1. Sc2TiNb2In [P4/mmm]: ML-r²SCAN predicted band gap 0.00 eV